Machine-learning estimates, not calculations

| Formula | Space group | System | Theory | Result |
|---|---|---|---|---|
| wurtzite AlN | No. 186 | N-site C next to Al-site Fe | ML-estimated HSE06 | E_b (> 0 is attractive) for (C_N–Fe_Al)⁺ from C_N⁺ + Fe_Al⁰ 0.87 eV |
| α-SnO | - | O-site Cl next to O-site Cl | ML-estimated HSE06 | E_b (> 0 is attractive) for neutral defects -0.13 eV |
| baddeleyite-type HfO2 | - | O-site C next to a Na interstitial defect | ML-HSE06 | E_b (> 0 is attractive) for (C_O–Na_i)⁻ from C_O²⁻ + Na_i⁺ 0.81 eV |
| wurtzite GaN | No. 186 | Ga-site Si next to a Na interstitial defect | estimated HSE06 | E_b (> 0 is attractive) for (Si_Ga–Na_i)²⁺ from Si_Ga⁺ + Na_i⁺ -0.49 eV |
| cubic Sc2O3 | Ia-3 | F on O's site next to interstitial Cr | ML-predicted HSE06 | E_b (> 0 is attractive) for (F_O–Cr_i)²⁻ from F_O⁻ + Cr_i⁻ 0.96 eV |
| 4H-SiC | - | C-site F next to C-site Te | ML-HSE06 | E_b (> 0 is attractive) for (F_C–Te_C)⁻ from F_C⁻ + Te_C⁰ 2.01 eV |
| ZB GaAs | - | Ga-site Si next to a Ni interstitial defect | ML-estimated HSE06 | E_b (> 0 is attractive) for neutral defects 0.1 eV |
| rutile SnO2 | P42/mnm | Mg on Sn's site next to a vacancy of O | estimated HSE06 | E_b (> 0 is attractive) for neutral defects 5.06 eV |
| CuAu-type InGaAs2 | - | In-site La next to a N interstitial defect, ordered mixed crystal | estimated HSE06 | E_b (> 0 is attractive) for neutral defects 0.35 eV |
| anatase TiO2 | No. 141 | Ti-site Si next to Ti-site Y | estimated HSE06 | E_b (> 0 is attractive) for (Si_Ti–Y_Ti)⁰ from Si_Ti⁰ + Y_Ti⁰ 0.34 eV |
| diamond cubic Si | Fd-3m | Te on Si's site next to interstitial Na | ML-predicted HSE06 | E_b (> 0 is attractive) for neutral defects 0.41 eV |
| alpha-Ge | - | substitutional As next to substitutional Mo | ML-HSE06 | E_b (> 0 is attractive) for (As_Ge–Mo_Ge)⁺ from As_Ge⁺ + Mo_Ge⁰ 0.45 eV |
| monoclinic ZrO2 | P21/c | Cu on Zr's site next to Si on Zr's site | surrogate HSE06 | E_b (> 0 is attractive) for (Cu_Zr–Si_Zr)²⁻ from Cu_Zr²⁻ + Si_Zr⁰ 0.9 eV |
| HfZrO4 | No. 7 | Hf-site Be next to O-site F, ordered mixed crystal | ML-predicted HSE06 | E_b (> 0 is attractive) for neutral defects 4.79 eV |
| cubic BAs | No. 216 | B-site Ga next to As-site S | ML-estimated HSE06 | E_b (> 0 is attractive) for (Ga_B–S_As)⁻ from Ga_B⁰ + S_As⁻ 0.61 eV |
| theta-Al2O3 | - | Al-site Mg next to Al-site Sc | ML-estimated HSE06 | E_b (> 0 is attractive) for Fermi level at the conduction band minimum 0.05 eV |